Calculated results with some random noise added

{"formula": "HfZrO4", "sg": "Pc", "case": "vacancy of O next to a vacancy of Zr, an ordered alloy", "xc": "approximate HSE06", "transition level ε(3-/4-) measured from the VBM [eV]": 5.63}
{"formula": "monoclinic hafnia", "sg": "P21/c", "case": "Sc_Hf-N_O pair", "xc": "approximate HSE06", "transition level ε(2+/+) measured down from the CBM [eV]": 3.73}
{"formula": "c-indium(III) oxide", "case": "Al_In", "xc": "approximate HSE06", "transition level ε(+/0) measured from the VBM [eV]": 0.61}
{"formula": "A-type lanthana", "case": "V_O-Zr_La pair", "xc": "approximate HSE06", "pairing energy for (Zr_La–V_O)^••• formed from Zr_La^• + V_O^•• (positive means attraction) [eV]": 0.66}
{"formula": "baddeleyite (zirconium dioxide)", "case": "Si_Zr-Al_Zr pair", "xc": "approximate HSE06", "pairing energy for (Al_Zr–Si_Zr)^× formed from Al_Zr^× + Si_Zr^× (positive means attraction) [eV]": 1.48}
{"formula": "wurtzite aluminum nitride", "case": "Zr_Al-Zr_Al pair", "xc": "approximate HSE06", "transition level ε(0/-) measured down from the CBM [eV]": 0.88}
{"formula": "θ-aluminum oxide", "case": "migration of the Ta interstitial, doubly positive, unpaired electrons: 1", "xc": "approximate r²SCAN", "energy barrier for migration along [0 0 1] [eV]": 1.78}
{"formula": "4H-silicon carbide", "case": "F_i-F_C pair", "xc": "approximate HSE06", "transition level ε(2+/+) measured from the VBM [eV]": 2.39}